Machine-learning estimates, not calculations

Q: What does ML-r²SCAN+rVV10 give for orthorhombic TiGe₂ (111) on a cubic TiN (100) substrate?
A: The work of separation is 1.08 J/m².

Q: What does ML-r²SCAN+rVV10 give for tetragonal V₃B₂ (100) on a cubic Nb₃Ge (111) substrate?
A: The work of separation is 4.95 J/m².

Q: What does ML-r²SCAN+rVV10 give for Ir(111) on MgCO3(10−14) (calcite structure) (remark: this method failed a lab check: a work of adhesion's change between two substrates)?
A: The work of separation is 0.59 J/m².

Q: What does ML-r²SCAN+rVV10 give for rhombohedral B (01-12) on a monoclinic MgWO₄ (010) substrate?
A: The work of separation is 2.4 J/m².

Q: What does ML-r²SCAN+rVV10 give for AlB2-type ThNi₂ (10-11) on an orthorhombic V₃B₄ (112) substrate?
A: The work of separation is 3.75 J/m².

Task: estimate the ML-r²SCAN+rVV10 result for rhombohedral SrSn₂As₂ (0001) on a cubic LaRh₂ (111) substrate.
Answer: work of separation 1.51 J/m²

Task: estimate the ML-r²SCAN+rVV10 result for B32 LiGa (110) on a D03 LaMg₃ (110) substrate.
Answer: work of separation 1.59 J/m²

Task: estimate the ML-r²SCAN+rVV10 result for hexagonal Pd₂Ge (10-10) on a cubic LaNi₂ (110) substrate.
Answer: work of separation 3.14 J/m²